These calculated values have been blurred a little, so none is exact

When La on Hf's site next to N on O's site in HfZrO4 in Pc (an ordered alloy) is calculated with approximate HSE06 hybrid DFT, the E(+2/0) - E_VBM is 2.68 eV.

When the N-F pair (N_O–F_i) in monoclinic hafnia is calculated with approximate HSE06 hybrid DFT (remark: N_O–F_i(+4) can rearrange into a lower defect; the host may rearrange around N_O–F_i(+4); N_O–F_i(+3) can rearrange into a lower defect; the host may rearrange around N_O–F_i(+3); N_O–F_i can rearrange into a lower defect), the E(+4/+3) - E_VBM is 0.97 eV.

We ran approximate HSE06 hybrid DFT on the As-S pair (As_Si–S_C) in 4H-silicon carbide in #186 and found that its E(+2/+1) - E_VBM is 1.27 eV.